These calculated values have been blurred a little, so none is exact

Within approximate HSE06, the La_Hf-S_O complex in monoclinic HfO2 (remark: a level of La_Hf–S_O may be missing) is found to have a binding energy of the neutral pair of 1.83 eV.